Predictions of a model fitted to DFT for real and hypothetical materials (not first-principles results)

Task: estimate the ML-r2SCAN+rVV10 result for YKTe2 (space group No. 166) (at 300 K).
Answer: percentage of the inverse lifetime of heat-carrying phonons due to four-phonon collisions 11.0

Task: estimate the ML-DFT (r2SCAN) result for PuCr2Na2S6 (space group No. 12) (at 300 K).
Answer: percentage of the inverse lifetime of heat-carrying phonons due to four-phonon collisions 8.3

Task: estimate the ML-DFT (r2SCAN) result for Ga3ZnKP4 (space group No. 156) (at 300 K).
Answer: percentage of the inverse lifetime of heat-carrying phonons due to four-phonon collisions 15.5

Task: estimate the ML-DFT (r2SCAN) result for Ba4SbAsO (space group I4mm) (at 300 K).
Answer: percentage of the inverse lifetime of heat-carrying phonons due to four-phonon collisions 17.2

Q: What does ML-DFT (r2SCAN) give for Y3Ho2In5O15 (space group P21/m) (at 300 K)?
A: The percentage of the inverse lifetime of heat-carrying phonons due to four-phonon collisions is 7.4.

Q: What does ML-r2SCAN+rVV10 give for Cd2ZnI4Cl2 (space group No. 43) (at 300 K)?
A: The percentage of the inverse lifetime of heat-carrying phonons due to four-phonon collisions is 21.6.

Q: What does ML-r2SCAN+rVV10 give for NdNaGeS4 (space group No. 4) (at 300 K)?
A: The percentage of the inverse lifetime of heat-carrying phonons due to four-phonon collisions is 15.9.

Q: What does ML-DFT (r2SCAN) give for IrMgBTe6 (space group No. 163) (at 300 K)?
A: The percentage of the inverse lifetime of heat-carrying phonons due to four-phonon collisions is 6.9.

Q: What does ML-DFT (r2SCAN) give for AgYSeS (space group No. 4) (at 300 K)?
A: The percentage of the inverse lifetime of heat-carrying phonons due to four-phonon collisions is 14.2.

Q: What does ML-DFT (r2SCAN) give for MoSc2O6 (space group No. 150) (at 300 K)?
A: The percentage of the inverse lifetime of heat-carrying phonons due to four-phonon collisions is 7.7.

Task: estimate the ML-DFT (r2SCAN) result for Ta4LuRbO12 (space group No. 15) (at 300 K).
Answer: percentage of the inverse lifetime of heat-carrying phonons due to four-phonon collisions 8.7

Task: estimate the ML-r2SCAN+U result for Mn4Sr3BaO12 (space group No. 166) (at 300 K).
Answer: percentage of the inverse lifetime of heat-carrying phonons due to four-phonon collisions 12.9

Task: estimate the ML-DFT (r2SCAN) result for SnCrCuS4 (space group No. 74) (at 300 K).
Answer: percentage of the inverse lifetime of heat-carrying phonons due to four-phonon collisions 7.2

Q: What does ML-DFT (r2SCAN) give for TaAu3S4 (space group No. 215) (at 300 K)?
A: The percentage of the inverse lifetime of heat-carrying phonons due to four-phonon collisions is 40.6.

Task: estimate the ML-DFT (r2SCAN) result for Bi3CsS5 (space group No. 62) (at 300 K).
Answer: percentage of the inverse lifetime of heat-carrying phonons due to four-phonon collisions 10.5

Task: estimate the ML-r2SCAN+rVV10 result for BiK3S3 (space group No. 31) (at 300 K).
Answer: percentage of the inverse lifetime of heat-carrying phonons due to four-phonon collisions 13.8

Q: What does ML-r2SCAN+U give for BaY3AlCr2O9 (space group R3) (at 300 K)?
A: The percentage of the inverse lifetime of heat-carrying phonons due to four-phonon collisions is 8.9.

Task: estimate the ML-DFT (r2SCAN) result for Gd2InTaO7 (space group Imma) (at 300 K).
Answer: percentage of the inverse lifetime of heat-carrying phonons due to four-phonon collisions 21.5

Q: What does ML-DFT (r2SCAN) give for WMgBaO5 (space group No. 2) (at 300 K)?
A: The percentage of the inverse lifetime of heat-carrying phonons due to four-phonon collisions is 8.3.

Task: estimate the ML-r2SCAN+U result for RaCu3Mn4O12 (space group P-43m) (at 300 K).
Answer: percentage of the inverse lifetime of heat-carrying phonons due to four-phonon collisions 3.26

Task: estimate the ML-DFT (r2SCAN) result for Ga2BaO4 (space group No. 66) (at 300 K).
Answer: percentage of the inverse lifetime of heat-carrying phonons due to four-phonon collisions 10.9

Q: What does ML-r2SCAN+U give for Ba3Mn2O7 (space group Cmc21) (at 300 K)?
A: The percentage of the inverse lifetime of heat-carrying phonons due to four-phonon collisions is 6.3.

Q: What does ML-r2SCAN+rVV10 give for BiSeH (space group Pnma) (at 300 K)?
A: The percentage of the inverse lifetime of heat-carrying phonons due to four-phonon collisions is 14.6.

Task: estimate the ML-DFT (r2SCAN) result for Li7TaS6 (space group P42/mmc) (at 300 K).
Answer: percentage of the inverse lifetime of heat-carrying phonons due to four-phonon collisions 11.3